Estimates for ideal, clean interfaces

## antifluorite K2S(110)/cubic SnF3(110)
estimated r2SCAN+rVV10 results
work of separation: 0.78 J/m2